# A fitted model's guesses for real and hypothetical materials (not simulated directly)

| crystal | symmetry | functional | reflectance at the dip [%] |
|---|---|---|---|
| Sn2PtSr2 | C2/m | ML-r²SCAN | 40.1 |
| GaPtPdSc | F-43m | ML-r²SCAN | 29.0 |
| AuZrMg3LiF | R-3m | ML-r²SCAN | 47.9 |
| Y2Sr2Ge2O | I4/mmm | ML-r²SCAN | 33.1 |
| Zn9Mn4Sc9C4S5 | Amm2 | ML-r²SCAN | 43.0 |
| Pt5Se8 | F-43m | ML-r²SCAN+rVV10 | 41.4 |
| AlW5 | C2/m | ML-r²SCAN | 51.5 |
| Al2Sn | Fm-3m | ML-r²SCAN | 77.2 |
| In3Au12Mg | P4/mmm | ML-r²SCAN | 57.2 |
| TaIr2Si | P4/mmm | ML-r²SCAN | 42.9 |
| La3Pt8Cu | R3m | ML-r²SCAN | 49.5 |
| SnAuRhSc | F-43m | ML-r²SCAN | 38.2 |